- amorphous La-B-Si-O-N (cation ratio La:B:Si = 64:23:13, N/(N+O) = 0.79): ML-r²SCAN with HSE06's shift (remark: a learned potential made the glass; this method failed a lab check) predicted Tauc band gap 3.0 eV
- amorphous gallium-selenium (20 at.% Ga and 80 at.% Se): ML-r²SCAN with HSE06's shift (remark: a learned potential made the glass; this method failed a lab check) predicted Tauc band gap 1.3 eV
- amorphous niobium tantalum oxide (Ta/(Nb+Ta) = 0.11): ML-r²SCAN with HSE06's shift (remark: a learned potential made the glass; this method failed a lab check) predicted Tauc band gap 4.2 eV
- amorphous Sb86Co14 oxide: ML-r²SCAN with HSE06's shift (remark: a learned potential made the glass; this method failed a lab check) predicted Tauc band gap 2.9 eV
- amorphous Si44Y39Al17 oxide: ML-r²SCAN with HSE06's shift (remark: a learned potential made the glass; this method failed a lab check) predicted Tauc band gap 6.3 eV
- amorphous lanthanum aluminum oxide (Al/(La+Al) = 0.38): ML-r²SCAN with HSE06's shift (remark: a learned potential made the glass; this method failed a lab check) predicted Tauc band gap 5.4 eV
- amorphous W0.38Nb0.36Ta0.23Pb0.03Ox: ML-r²SCAN with HSE06's shift (remark: a learned potential made the glass; this method failed a lab check) predicted Tauc band gap 4.1 eV
- amorphous Mo–Se (9 at.% Mo and 91 at.% Se): ML-r²SCAN with HSE06's shift (remark: a learned potential made the glass; this method failed a lab check) predicted Tauc band gap 1.4 eV
- amorphous Si-B-O-N (cation ratio Si:B = 82:18, N/(N+O) = 0.08): ML-r²SCAN with HSE06's shift (remark: a learned potential made the glass; this method failed a lab check) predicted Tauc band gap 6.8 eV
- amorphous Sr50W27Y23 oxide: ML-r²SCAN with HSE06's shift (remark: a learned potential made the glass; this method failed a lab check) predicted Tauc band gap 4.5 eV
- amorphous Ta0.68Pb0.32Ox: ML-r²SCAN with HSE06's shift (remark: a learned potential made the glass; this method failed a lab check) predicted Tauc band gap 4.2 eV
- amorphous Cu52Zr48 oxide: ML-r²SCAN with HSE06's shift (remark: a learned potential made the glass; this method failed a lab check) predicted Tauc band gap 4.0 eV